RaSr2TeO6 (space group R-3, no. 148) by ML-r2SCAN => hole effective mass 3.12 m0